Estimates, from a fitted model

For each compound: ML-estimated modulus of rigidity [GPa]; ML-estimated Debye temperature Θ_D [K]; ML-estimated Young's modulus [GPa]
Ho0.9Dy0.1 26 180 64
Ni2 Sn1 50 310 138
C1 S1 V2 110 600 270
Os2 Pd20 Tb1 60 280 168
Ga2.925Ca0.081Co0.069Al1.9Si2.25Ge0.75O12 73 620 191
Dy11 In9 Ni4 37 240 96
C1 Ru3 130 450 326
Al6 S19 Sm4 Sn2 26 300 66
V1.9K0.1Al20.2 44 430 119
CdGe2 23 230 62
Mg2 P1 Sb3 Sn2 19 240 50.1
Mo0.9Ti0.1 120 440 306
Ag1 Eu1 Lu1 Se3 26 200 67
Cr1 S4 Ta1 (P4_2/mnm, #136) 34 280 81
W0.75Ge0.25S2 36 270 88
SrTb2Sn2Rh2O11 77 450 196
Gd3 Ni1 Sc1 20 180 53
Co25Ni3 80 450 218
Cu3 Ge4 (C2/m, #12) 45 330 121
Nb2Ge0.39As0.61C (P6_3/mmc, #194) 120 490 293
Lu0.9Y0.1 28 180 70
Ba1 Ca5 S2 Se4 34 310 81
Fe2.9204Ca0.0596O4 64 540 176
Te1 V2 (I4_1/amd, #141) 41 300 104
Al6 Si1 28 410 77
Ni4Sn1.57Sb10.43 40 240 106
Al2 Ba1 Dy2 O7 100 520 233
Cu0.92Sb0.08 46 300 129
Ti0.2Hf0.8B2 250 760 550
As2 Ca2 Zn1 (P6_3/mmc, #194) 34 320 83
AlBIr 110 420 272
I4/mmm Nd2CaGa2O7 80 500 202